Estimates for ideal, clean interfaces

Within ML-estimated r²SCAN+rVV10, hexagonal WSe2(0001) covered by tetragonal In(110) (remark: this method failed a lab check: work of separation) is found to have an interface separation energy of 0.37 J m⁻².
orthorhombic Zr2Se(110) covered by orthorhombic Ni2Si(001) was studied in ML-estimated r²SCAN+rVV10, where its interface separation energy equals 3.88 J m⁻².
hexagonal Mo2GaC(10-12) covered by cubic Al(110) was studied in ML-estimated r²SCAN+rVV10, where its interface separation energy equals 2.85 J m⁻².
Within ML-estimated r²SCAN+rVV10, hexagonal TaSi2(10-11) covered by tetragonal ZrSiS(001) is found to have an interface separation energy of 1.09 J m⁻².
Within ML-estimated r²SCAN+rVV10, orthorhombic CaBr2(100) covered by tetragonal Ti2N(110) (remark: this method failed a lab check: work of separation) is found to have an interface separation energy of 0.83 J m⁻².
Within ML-estimated r²SCAN+rVV10, tetragonal Ti3Ge(110) covered by cubic TmAu(110) is found to have an interface separation energy of 2.5 J m⁻².
Within ML-estimated r²SCAN+rVV10, trigonal SrMg2As2(0001) covered by tetragonal NbP(101) (remark: this method failed a lab check: work of separation) is found to have an interface separation energy of 1.24 J m⁻².
orthorhombic Ca2Si(001) covered by hexagonal NbSi2(10-11) was studied in ML-estimated r²SCAN+rVV10 (remark: this method failed a lab check: work of separation), where its interface separation energy equals 1.96 J m⁻².
I4/m Nb5Se4(100) on C2/m Zn2V2O7(110) was studied in ML-estimated r²SCAN+rVV10 (remark: this method failed a lab check: work of separation), where its interface separation energy equals 0.76 J m⁻².
P4/mmm FePt(001) on Fm-3m TaC(100) was studied in ML-estimated r²SCAN+rVV10, where its interface separation energy equals 3.48 J m⁻².
tetragonal CaWO4(001) covered by hexagonal Mg(0001) was studied in ML-estimated r²SCAN+rVV10 (remark: this method failed a lab check: work of separation), where its interface separation energy equals 0.54 J m⁻².
Within ML-estimated r²SCAN+rVV10, tetragonal In(110) covered by tetragonal NbP(101) is found to have an interface separation energy of 2.02 J m⁻².
cubic Ac(110) covered by cubic Ir(100) was studied in ML-estimated r²SCAN+rVV10, where its interface separation energy equals 4.1 J m⁻².
Within ML-estimated r²SCAN+rVV10, tetragonal CdZnTe2(001) [zincblende (100)] covered by cubic InTe(100) (remark: this method failed a lab check: work of separation) is found to have an interface separation energy of 0.5 J m⁻².
Within ML-estimated r²SCAN+rVV10, Fm-3m LaMg3(111) on P6/mmm TiB2(0001) is found to have an interface separation energy of 4.05 J m⁻².
rhombohedral KHoS2(0001) covered by cubic MgAu(111) was studied in ML-estimated r²SCAN+rVV10 (remark: this method failed a lab check: work of separation), where its interface separation energy equals 0.39 J m⁻².
Within ML-estimated r²SCAN+rVV10, tetragonal TiSb2(112) covered by monoclinic Pt3Si(110) is found to have an interface separation energy of 2.57 J m⁻².
Within ML-estimated r²SCAN+rVV10, a Re(0001) coating on ZrN(110) (remark: this method has passed no lab check, and failed one on pairs that react) is found to have a work of interfacial separation per unit area of 4.06 J m⁻².
Pm-3m ZrIr3(100) on P63/m Nb3Se4(10-10) was studied in ML-estimated r²SCAN+rVV10, where its interface separation energy equals 2.45 J m⁻².
Within ML-estimated r²SCAN+rVV10, P42/mnm TaO2(100) on P41212 SiO2(101) (remark: this method failed a lab check: work of separation) is found to have an interface separation energy of 2.76 J m⁻².
Within ML-estimated r²SCAN+rVV10, orthorhombic Cs2S(101) covered by tetragonal ZnF2(101) is found to have an interface separation energy of 0.51 J m⁻².
Within ML-estimated r²SCAN+rVV10, cubic ZrO2(110) covered by rhombohedral Ga2O3(01-12) is found to have an interface separation energy of 1.99 J m⁻².
Within ML-estimated r²SCAN+rVV10, TiO2(101) [I41/amd] covered by cubic YRh2(110) (remark: this method failed a lab check: work of separation) is found to have an interface separation energy of 1.93 J m⁻².
orthorhombic SrBi2Ta2O9(100) covered by cubic Ba3SnO(100) was studied in ML-estimated r²SCAN+rVV10 (remark: this method failed a lab check: work of separation), where its interface separation energy equals 1.8 J m⁻².